At the ML-DFT-HSE06 level, As3 B3 In13 P13 (I4̄2m) shows a predicted E_g of 1.31 eV.

At the ML-DFT-HSE06 level, Ca1 Se4 Tl2 U1 (P2/m) shows a predicted E_g of 1.68 eV.

At the ML-G0W0 with spin-orbit coupling level, C12H14O4S (P21) shows a predicted E_g of 6.31 eV.

According to ML-DFT-HSE06, Y10Ta4O25 (P41) has a predicted E_g of 5.13 eV.